formula	symmetry	theory	resistivity times mean free path [×10⁻¹⁶ Ω m²]
cubic Mg24Si7BN8	Pm-3m	ML-DFT (r2SCAN)	38
hexagonal PrPtCr	P63mc	ML-DFT (r2SCAN)	28